Formula; Space group; Functional; Onset of direct absorption at 10 per μm [eV]
Tl2SOF4; Cmcm; ML-r2SCAN shifted to the HSE06 gap; 5.08
RaAl2Po4; I422; ML-r2SCAN+rVV10 shifted to the HSE06 gap; 2.54
Ta12H32Mn2Br8N2O6; P-1; ML-r2SCAN+rVV10 shifted to the HSE06 gap; 1.74
Tl3TaTe4; I-43m; ML-r2SCAN+rVV10 shifted to the HSE06 gap; 2.39
Ni3Ag5H9Pd2Cl6; Pnma; ML-r2SCAN+U shifted to the HSE06 gap; 3.01
Cs3Pb2P7O21; P-1; ML-r2SCAN shifted to the HSE06 gap; 6.71
BiOCl; P4/nmm; ML-r2SCAN shifted to the HSE06 gap; 4.94
Ga4Fe3H2F26; P-1; ML-r2SCAN+rVV10 shifted to the HSE06 gap; 4.48